Estimates, from a fitted model

ML-estimated highest phonon frequency [cm^-1]:
IrH₈N₂F₆: 2610
K2LiTi0.99Cr0.01F6: 568
MgTi₂Sn₃O₉: 783
Lu₀.₃Ho₀.₇B₄: 1220
BaSPdF12: 905
CdGeN2: 809
Dy₀.₉₅Ca₀.₀₅: 137
PrNiAsO: 430
Sr₂Ni₀.₅Zn₀.₅TeO₆ (C2/m): 768
NaAlH8N4: 3460
Si₃P₄: 536
Sr₃Nb₂ZnO₉: 823
CaCu₂C₂O₆F₂ (Cmcm): 1678
YCuO3 (Pnma): 663
BaCd₂WO₆: 836
Sr₀.₉₂Eu₀.₀₈Se: 163
ZnGe₂N₂: 699
Ti₅CSb₃: 550
CsCa6Al4H2N9: 1489
HoLiS₂: 319
Cs2FeC2: 1372
GeSnSe₄: 297
P0.8Si0.2 (Cmce): 557
Hg₀.₈₂Cd₀.₁₈Se: 187